Estimates for ideal, clean interfaces

ML-predicted r²SCAN+rVV10 gives V3B4(001) with a TiGe2(111) overlayer an interface separation energy of 3.73 J/m^2. ML-predicted r²SCAN+rVV10 predicts that Pm-3m Ni3Si(111) on Fm-3m Al(111) has an interface separation energy of 3.47 J/m^2.